ML estimates for possibly hypothetical materials (not calculations)

formula & space group & case & functional & E$_{vac}$ − E$_{VBM}$ [eV] \\
\hline
PtTe & #84 & (1 2 1) surface & ML-DFT-r2SCAN & 5.1 \\